amorphous Ho0.6Zr0.4O1.7 on Si; ML-r²SCAN with hybrid band edges (remark: a learned potential made the glass; this method failed a lab check; 4f levels left out); electron barrier 1.55 eV
amorphous SiO₂/HfO₂ with a mixed-oxide dipole layer (50% Cs, 50% Ta, 3.6×10¹⁴ cations/cm²); ML-DFT-r2SCAN (remark: a learned potential made the glass; this method failed a lab check; the HfO2 is largely crystalline); threshold shift -1.194 V